triclinic MnAlF$_{6}$ [P$\bar{1}$] was studied in ML-r²SCAN+U, where its hole eff. mass equals 7.6 m_e.